Estimates, from a fitted model

Columns: ML-estimated phonon thermal conductivity [W/(m K)]; ML-estimated elastic modulus E [GPa]
TbIn3Ge [Pm-3m, #221], 1.65 50
SmCd2Sb2 [P-3m1], 1.86 60
HoAl2Te, 4.14 90
RbSe, 0.66 19
PbGe4Fe7, 1.84 140
GdSbTe, 2.64 90
Ge7P3Os4Ru2, 4.81 240
CaSnGe, 2.80 66
Mg3Sb1.5Bi0.49Te0.005F0.005 [P-3m1, #164], 0.79 38
Yb0.94Fe4Sb8.449Ni3.621, 2.06 150
Ca0.931Ba0.049Fe4Sb12.08, 1.64 120
Si0.21Te0.79P2Ru, 6.7 180
RbNb4Br11 [Pmma], 1.66 32
Ag0.04Tl0.96Se, 0.481 30
CuGeS2, 4.56 80
InBeSbTe, 8.7 70
VAgSe2, 0.88 66
ScAuSn0.25In0.75, 3.84 120
GdB3Ir, 13.6 270
MnGeTe3, 1.22 39
SeAs3SbS7 [P-3m1, #164], 1.15 28
Fe2PtAs2, 3.66 130
AgBiS1.7O0.3, 0.57 53
Rb2Ag3TeAsS3, 0.327 31
CsFeO2, 1.62 64
Na4MgAs2, 1.22 35
RuSeO [F-43m, #216], 17.4 270
Eu0.96Fe3.68Sb11.94Ru0.32, 1.50 130
CuIn0.8Al0.2Te2, 3.63 53
GaB2Sb3As6, 4.05 90
TaRbSn, 2.35 43
In5MnOs2I2Br3, 0.94 38